{"formula": "Na3CaMg5Al3P8", "sg": "No. 1", "xc": "ML-r2SCAN", "formation energy [eV per atom]": -0.83}
{"formula": "C12H9N2O5PV", "sg": "No. 11", "xc": "ML-r2SCAN+rVV10", "effective mass of a hole (m*h) [m0]": 17.5}
{"formula": "amorphous Fe0.72Si0.16Ta0.12", "xc": "ML-r2SCAN", "remark": "a learned potential made the glass", "mass density ρm [g/cm^3]": 8.78}
{"formula": "Cr2NO", "sg": "R-3m", "xc": "ML-r2SCAN", "bulk modulus B0 [GPa]": 213}
{"formula": "OsSb2O7", "sg": "No. 7", "xc": "ML-r2SCAN+rVV10", "formation energy [eV per atom]": -1.34}
{"formula": "La2Y4Re3Mo25 (2 0 -1) surface", "sg": "No. 12", "xc": "ML-r2SCAN", "surface energy per unit area [J/m2]": 2.15}
{"formula": "Ta6GeBi (1 1 1) surface", "sg": "No. 129", "xc": "ML-r2SCAN", "surface energy per unit area [J/m2]": 1.39}
{"formula": "ZnV4O11 (0 1 -1) surface", "sg": "No. 2", "case": "from the bulk band edges", "xc": "ML-HSE06", "IP [eV]": 9.50}
{"formula": "tetragonal TiSb2(110)/tetragonal MgGeP2(110)", "xc": "ML-r2SCAN+rVV10", "remark": "this method failed a lab check", "work of separation [J/m2]": 1.40}
{"formula": "MnIr3Ga2", "sg": "Cmmm", "xc": "ML-r2SCAN", "shear modulus μ [GPa]": 101}
{"formula": "amorphous Sr0.36Al0.26Si0.22Mg0.16O1.35", "xc": "an ML model of a learned potential", "ρ_mass [g/cm^3]": 3.44}
{"formula": "Zn2TeSe", "sg": "No. 156", "case": "substitutional Sb impurity at the Te site (SbTe)", "xc": "ML-r2SCAN+rVV10 with HSE06 band edges", "remark": "further charges may be stable", "acceptor ionization energy (0/-) [eV]": 0.34}
{"formula": "Cs2Sn2O3", "sg": "No. 166", "xc": "ML-r2SCAN", "r2SCAN electronic dielectric constant": 4.51}
{"formula": "Pb2Br3F13 (1 -1 1) surface", "sg": "No. 2", "xc": "ML-r2SCAN", "surface energy per unit area [J/m2]": 0.13}
{"formula": "RbPt2CrSe6", "sg": "P3", "xc": "ML-r2SCAN+rVV10", "predicted Eg [eV]": 0.98}
{"formula": "Sr4PtS6", "sg": "No. 167", "xc": "ML-PBEsol+U", "remark": "without LO-TO splitting", "maximum zone-center phonon frequency (no LO-TO splitting) [cm^-1]": 316}
{"formula": "AgZn2InSe4 (1 0 0) surface", "sg": "No. 12", "xc": "ML-r2SCAN", "IP [eV]": 5.55}
{"formula": "monoclinic Bi2O3(10-1)/cubic CaF2(111) heterojunction", "xc": "ML-r2SCAN+rVV10 with HSE06 band edges", "valence band step from the substrate to the film [eV]": 3.83}
{"formula": "ZnInAsSe", "sg": "No. 29", "case": "substitutional Ni impurity at the In site (NiIn)", "xc": "ML-HSE06", "remark": "further charges may be stable", "(+/0) CTL above the VBM [eV]": 0.01}
{"formula": "RbNaCa2Cl6", "sg": "No. 146", "xc": "ML-HSE06", "predicted Eg [eV]": 6.79}
{"formula": "AcTaO4", "sg": "No. 15", "case": "O vacancy diffusion, ion charge: -2, path: the easiest", "xc": "ML-r2SCAN on a learned potential's paths", "activation barrier for hopping [eV]": 0.54}
{"formula": "tetragonal ThOS(001)/cubic BP(110) heterojunction", "xc": "ML-r2SCAN+rVV10 with HSE06 band edges", "valence band step from the substrate to the film [eV]": -1.26}
{"formula": "amorphous Hf0.7Si0.3O2 on InAlAs2", "xc": "ML-r2SCAN with hybrid band edges", "remark": "a learned potential made the glass; this method failed a lab check", "electron injection barrier [eV]": 2.20}
{"formula": "HgCd2Te3", "sg": "No. 36", "case": "substitutional Li impurity at the Cd site (LiCd), under the most favorable growth conditions for the defect", "xc": "ML-r2SCAN+rVV10 with HSE06 band edges", "remark": "further charges may be stable", "defect formation energy E^f for a mid-gap Fermi level [eV]": 0.22}